triclinic TiRu₄Pb₃ intermetallic (space group P1) was studied in ML-r2SCAN, quasi-harmonic to first order, where its α_V/3 at room temperature (r2SCAN) equals 11.4 ×10⁻⁶ K⁻¹.